Pbcn W2C(101) on R-3c CaCO3(10-11) | ML-r²SCAN+rVV10 with HSE06 band edges (remark: this method failed a lab check) | electron barrier 3.00 eV